Machine-learning estimates, not calculations

ML-predicted HSE06 gives the Mg-Be pair (Mg_Hf–Beᵢ) in ferroelectric orthorhombic hafnium(IV) oxide a pairing energy for Mg_Hf× + Beᵢ•• → (Mg_Hf–Beᵢ)•• (isolated defects minus complex) of 0.81 eV.